Estimates for ideal, clean interfaces

| formula | method | remark | work of separation [J/m²] |
|---|---|---|---|
| R-3m NaHF2 (01-12) covered by Fm-3m Rb2O (100) | ML-estimated r²SCAN+rVV10 | - | 0.22 |
| Rh (111) coating on TaB (101) | ML-estimated r²SCAN+rVV10 | this method has passed no lab check, and failed one on pairs that react | 4.73 |
| Im-3m Cr(110) on P6/mmm NbAu2(10-10) | ML-estimated r²SCAN+rVV10 | - | 4.27 |
| P63/mmc Lu (10-10) covered by R32 Ni3S2 (10-11) | ML-estimated r²SCAN+rVV10 | - | 3.29 |
| Fm-3m CaF2(110) on Fd-3m Ag2MoO4(110) | ML-estimated r²SCAN+rVV10 | - | 0.65 |
| P-43m Cu3TaS4(110) on P21/m Bi2In4S9(001) | ML-estimated r²SCAN+rVV10 | - | 0.7 |
| R-3 NaBiO3 (0001) covered by I4/mcm Pt3Ge (101) | ML-estimated r²SCAN+rVV10 | this method failed a lab check: work of separation | 1.58 |
| P-4m2 AlInAs2 (100) [zincblende (110)] covered by Pnma Cr3C2 (100) | ML-estimated r²SCAN+rVV10 | this method failed a lab check: work of separation | 2.43 |
| P63mc BeO (10-10) covered by Fm-3m SrS (100) | ML-estimated r²SCAN+rVV10 | - | 1.14 |
| Pm-3m Ni3Si(111) on P-62m CaAgAs(10-10) | ML-estimated r²SCAN+rVV10 | this method failed a lab check: work of separation | 2.41 |
| P4/mmm BaNb7O9(001) on P63/mmc AgCoO2(0001) | ML-estimated r²SCAN+rVV10 | this method failed a lab check: work of separation | 0.98 |
| C2/m AlNbO4 (20-1) covered by Pnma K2SO4 (001) | ML-estimated r²SCAN+rVV10 | - | 0.62 |
| P3221 SiO2 (10-11) covered by Im-3m Na (110) | ML-estimated r²SCAN+rVV10 | this method failed a lab check: work of separation | 2.37 |
| P6/mmm YGa2 (0001) covered by Fm-3m TiC (100) | ML-estimated r²SCAN+rVV10 | - | 2.26 |
| I4/mcm W2B(101) on Cmcm YGe(111) | ML-estimated r²SCAN+rVV10 | - | 3.39 |
| P42/mnm V8N (100) covered by Fm-3m Pd (100) | ML-estimated r²SCAN+rVV10 | - | 5.35 |